Machine-learning estimates, not calculations

crystal & functional & remark & ideal work of separation [J m⁻²] \\
\hline
fluorite-type ThO$_{2}$(111) with a Li(110) overlayer & ML-r2SCAN+rVV10 & this method failed a lab check: a work of adhesion's change between two substrates & 0.74 \\
Sr(10$\bar{1}$0) [P6$_{3}$/mmc]/TiTc(110) [Pm$\bar{3}$m] interface & ML-r2SCAN+rVV10 & - & 1.83 \\
SrSe(100) [Fm$\bar{3}$m]/Ba$_{2}$BiSbO$_{6}$(01$\bar{1}$2) [R$\bar{3}$] interface & ML-r2SCAN+rVV10 & - & 0.72 \\
Fm-3m LaSe(100) on Cmcm VB(010) & ML-r2SCAN+rVV10 & - & 2.08 \\
NaO(10$\bar{1}$0) [P$\bar{6}$2m]/CuScS$_{2}$(11$\bar{2}$0) [P3m1] interface & ML-r2SCAN+rVV10 & - & 1.21 \\
Ti$_{2}$N(110) [P4$_{2}$/mnm]/Y$_{2}$C(0001) [R$\bar{3}$m] interface & ML-r2SCAN+rVV10 & - & 2.32 \\
V$_{3}$B$_{4}$(110) [Immm]/Ga(001) [Cmce] interface & ML-r2SCAN+rVV10 & - & 2.64 \\
KErTe$_{2}$(10$\bar{1}$4) [R$\bar{3}$m]/Cu$_{2}$SiSe$_{3}$(010) [Cc] interface & ML-r2SCAN+rVV10 & - & 0.46 \\